Surrogate-model predictions

P63/mmc Dy(0001) on R-3m RbYS2(10-11) | surrogate r²SCAN+rVV10 (remark: this method failed a lab check: work of separation) | work of separation 0.85 J/m²
Fe(110)/Ti<sub>4</sub>O<sub>5</sub>(100) interface | surrogate r²SCAN+rVV10 | work of separation 3.48 J/m²
Ca(001) on RuSi(110) (caesium chloride structure) | surrogate r²SCAN+rVV10 (remark: this method has passed no lab check, and failed one on pairs that react) | work of separation 2.07 J/m²
P63/mmc Cr2AlC(10-10) on Pnma Cr3C2(101) | surrogate r²SCAN+rVV10 | work of separation 4.54 J/m²
Pnma Cr3C(001) on I4/mcm CsN3(100) | surrogate r²SCAN+rVV10 (remark: this method failed a lab check: work of separation) | work of separation 1.18 J/m²
LaRu<sub>2</sub>(111)/SnO<sub>2</sub>(110) interface | surrogate r²SCAN+rVV10 (remark: this method failed a lab check: work of separation) | work of separation 2.36 J/m²
PtCoO<sub>2</sub>(01−12)/Sb(0001) interface | surrogate r²SCAN+rVV10 (remark: this method has passed no lab check, and failed one on pairs that react) | work of separation 0.87 J/m²
Mg(0001)/ZrTe(10-10) interface | surrogate r²SCAN+rVV10 | work of separation 0.66 J/m²
ThN(100)/Y<sub>3</sub>Ge<sub>4</sub>(001) interface | surrogate r²SCAN+rVV10 | work of separation 1.59 J/m²
I41md NbP(001) on Pm-3n Nb3Ge(100) | surrogate r²SCAN+rVV10 | work of separation 4.36 J/m²
Pm-3m FeCo(110) on P-3m1 TiS2(0001) | surrogate r²SCAN+rVV10 (remark: this method failed a lab check: work of separation) | work of separation 1.99 J/m²
RuSi(100)/BiPO<sub>4</sub>(10-10) interface | surrogate r²SCAN+rVV10 | work of separation 1.2 J/m²
Ti<sub>5</sub>Se<sub>4</sub>(100)/LaBi(100) interface | surrogate r²SCAN+rVV10 | work of separation 0.52 J/m²
Nb<sub>3</sub>B<sub>4</sub>(001)/KBrO<sub>3</sub>(11-20) interface | surrogate r²SCAN+rVV10 (remark: this method failed a lab check: work of separation) | work of separation 5.56 J/m²
IrGe<sub>4</sub>(0001)/Nb<sub>6</sub>C<sub>5</sub>(11-1) interface | surrogate r²SCAN+rVV10 | work of separation 3.45 J/m²
Ho(10-10)/Nb<sub>3</sub>Au(100) interface | surrogate r²SCAN+rVV10 | work of separation 3.48 J/m²